Rb3Y2ScSe6 (space group C2/m) | ML-r2SCAN+rVV10 | electron effective mass m*: 0.64 m_e
KHgAuSnTe<sub>4</sub> (space group C2) | ML-r²SCAN | electron effective mass m*: 0.33 m_e